Note: every value here is a machine-learned estimate of the named method's result; none was calculated or measured. Some random noise has been added.

Estimated HSE association energy (neutral pair from neutral constituents, positive means attraction) for interstitial Al next to interstitial Fe in bixbyite In2O3 (Ia-3): about -0.56 eV.
We report the estimated r²SCAN segregation energy (dopant energy at the best interface site minus that inside the semiconductor) for a substitutional boron atom where alpha-FeSi₂ (tetragonal) meets Ge(001) (remark: an idealized interface) as about -1.35 eV.
The table lists the estimated HSE interstitial binding energy (relative to the existing neutral cluster and a distant neutral interstitial, positive if bound) for the B2V cluster in diamond cubic silicon with interstitial gold attached as 5.32 eV.
Applied to interstitial palladium at the boundary between Si(110) and a film of ScCo (remark: an idealized interface), estimated r²SCAN gives the segregation energy (negative when the best interface site is more stable than a site inside the semiconductor) as -1.3 eV.
The short answer is that the estimated r²SCAN solute segregation energy (energy with the dopant at its preferred interface site less that with it in the semiconductor) for substitutional nitrogen on the Si site at the interface that Si(110) forms with Pt₂Si (remark: an idealized interface) is -1.28 eV.
Next is a substitutional aluminum impurity at the tungsten site next to a sodium interstitial defect in 2H-tungsten disulfide, where estimated HSE puts the binding energy of the complex (positive means attraction) for neutral defects at 1.3 eV.
The table lists the estimated HSE association energy for neutral pair from neutral constituents (positive = bound) for vanadium on Al's site next to interstitial Au in wurtzite AlN (P63mc) as 3.2 eV.
The entry for an extra zirconium atom between lattice sites at the Si(001) face beneath a layer of Hf₄CuSi₄ (remark: an idealized interface) records the estimated r²SCAN interface segregation energy (lowest-energy interface site minus semiconductor bulk site) as about -2.7 eV.
When palladium at an interstitial site at the interface between Pb and Si(001) (remark: an idealized interface) is treated with estimated r²SCAN, the interface segregation energy (lowest-energy interface site minus semiconductor bulk site) is -1.1 eV.
Here the neutral-interstitial binding energy for the complex formed when the Fe_i defect joins a vacancy decorated with three Ga on adjacent substitutional sites in α-germanium is given by estimated HSE as 2.7 eV.
Note on Ag(001) in contact with fluorite-structured CdF₂(111) across an interface containing an amount of silicon equivalent to 1 ML (remark: this method failed a lab check: a work of adhesion's change between two substrates): work of separation (relaxed, with the impurity staying on whichever surface gives the lower energy) with estimated r²SCAN+rVV10 is 0.7 J/m^2.
With the estimated HSE functional, the binding energy Eb for neutral defects (positive means attraction) for H on Ge's site next to interstitial Ru in diamond-cubic Ge (Fd-3m) works out to 2.02 eV.
For an interstitial Al atom next to Pd on the Ge site (Al_i–Pd_Ge) in zinc blende SiGe (ordered alloy phase), estimated HSE gives the binding energy E_b for neutral pair from neutral constituents (positive if bound) as about 2.2 eV.
With the estimated r²SCAN functional, the segregation energy per dopant atom for vanadium at an interstitial site at the junction of Hf and Si(001) (remark: an idealized interface) works out to about -2.1 eV.
When the Sc<sub>Si</sub>–Ru<sub>i</sub> complex in zinc-blende Si<sub>0.5</sub>Ge<sub>0.5</sub> (an ordered alloy) is treated with estimated HSE, the binding energy (positive if they attract) (between neutral defects) is 2.0 eV.
Based on estimated r²SCAN, the interface segregation energy (lowest-energy interface site minus semiconductor bulk site) for an interface between Y₃Si₅ and Ge(001) containing chromium at an interstitial site (remark: an idealized interface) is estimated at -3.0 eV.
Checked the estimated r²SCAN segregation energy (best interface site versus semiconductor bulk, negative values favour pile-up) for an extra zinc atom between lattice sites at the junction of V₃Ge (relaxed from COD 1538974) and SiGe(001) (remark: an idealized interface) and got -2.38 eV.
